Properties predicted by machine learning for real and hypothetical materials (not calculations):

We ran ML-r²SCAN+rVV10 on Ba2ZrOSe3 (space group No. 71) and found that its volume is 26.9 Å³/atom.
When Cs2YO2Br4 (space group No. 14) is calculated with ML-r²SCAN+rVV10, the volume is 32.5 Å³/atom.